Properties predicted by machine learning

TeRuO4 [P1] by ML-r2SCAN+rVV10 => transverse sound speed 2.72 km/s
EuMg4In8 [I4/mmm] by ML-r²SCAN => transverse sound speed 1.65 km/s